Estimated by a model fitted to DFT

Formula, Theory, Remark, Work of separation per unit area [J/m^2]
Mo2N(001) [I4_1/amd] on a Li3TaO4(001) [C2/c] substrate, estimated r²SCAN+rVV10, this method failed a lab check: work of separation, 2.7
Rb2PtCl6(110) [Fm-3m] on a BaGeF6(01-12) [R-3m] substrate, estimated r²SCAN+rVV10, -, 0.3
Fm-3m NaCl(100) on P42/nmc Zn3P2(001), estimated r²SCAN+rVV10, -, 0.5
TaC(100) [Fm-3m] on a MgPdF6(01-12) [R-3] substrate, estimated r²SCAN+rVV10, this method failed a lab check: work of separation, 2.3